{"compound": "amorphous Y36Si32Al20Ti12 oxynitride with 36% N", "method": "ML-r2SCAN", "remark": "a learned potential made the glass", "ΔE_f [eV atom⁻¹]": -2.60}
{"compound": "non-crystalline Ge0.19Si0.1Se0.71", "method": "ML-r2SCAN+D3", "remark": "a learned potential made the glass", "ΔE_f [eV atom⁻¹]": -0.21}
{"compound": "non-crystalline As0.09Sb0.14Se0.67S0.1", "method": "ML-r2SCAN+D3", "remark": "a learned potential made the glass", "ΔE_f [eV atom⁻¹]": -0.02}
{"compound": "non-crystalline germanium aluminum yttrium oxynitride (Al/(Ge+Al+Y) = 0.39, Y/(Ge+Al+Y) = 0.13, N/(N+O) = 0.25)", "method": "ML-r2SCAN", "remark": "a learned potential made the glass", "ΔE_f [eV atom⁻¹]": -2.25}
{"compound": "non-crystalline Ga0.37Mg0.27Ta0.23Al0.13O1.595", "method": "ML-r2SCAN", "remark": "a learned potential made the glass", "ΔE_f [eV atom⁻¹]": -2.73}
{"compound": "non-crystalline La0.45Ga0.41Sc0.14O1.5", "method": "ML-r2SCAN", "remark": "a learned potential made the glass", "ΔE_f [eV atom⁻¹]": -3.04}
{"compound": "non-crystalline Ga0.18Ge0.07As0.17S0.58", "method": "ML-r2SCAN+D3", "remark": "a learned potential made the glass", "ΔE_f [eV atom⁻¹]": -0.35}
{"compound": "non-crystalline Ge0.15Sb0.16S0.69", "method": "ML-r2SCAN+D3", "remark": "a learned potential made the glass", "ΔE_f [eV atom⁻¹]": -0.19}
{"compound": "amorphous As24Ga13S63", "method": "ML-r2SCAN+D3", "remark": "a learned potential made the glass", "ΔE_f [eV atom⁻¹]": -0.23}
{"compound": "non-crystalline Ge0.25Se0.08S0.67", "method": "ML-r2SCAN+D3", "remark": "a learned potential made the glass", "ΔE_f [eV atom⁻¹]": -0.19}
{"compound": "non-crystalline aluminum silicon yttrium oxynitride (Si/(Al+Si+Y) = 0.33, Y/(Al+Si+Y) = 0.07, N/(N+O) = 0.32)", "method": "ML-r2SCAN", "remark": "a learned potential made the glass", "ΔE_f [eV atom⁻¹]": -2.44}
{"compound": "non-crystalline Ga0.41Sb0.5Te0.09", "method": "ML-r2SCAN+D3", "remark": "a learned potential made the glass", "ΔE_f [eV atom⁻¹]": -0.14}
{"compound": "non-crystalline Sb0.23Te0.63S0.14", "method": "ML-r2SCAN+D3", "remark": "a learned potential made the glass", "ΔE_f [eV atom⁻¹]": 0.00}
{"compound": "non-crystalline La0.41Sr0.32Ta0.18Si0.09O1.565", "method": "ML-r2SCAN", "remark": "a learned potential made the glass", "ΔE_f [eV atom⁻¹]": -3.33}
{"compound": "amorphous Si58Ho42 oxide", "method": "ML-r2SCAN", "remark": "a learned potential made the glass", "ΔE_f [eV atom⁻¹]": -3.12}
{"compound": "non-crystalline Si0.48Ta0.45Sc0.07O2.19", "method": "ML-r2SCAN", "remark": "a learned potential made the glass", "ΔE_f [eV atom⁻¹]": -2.97}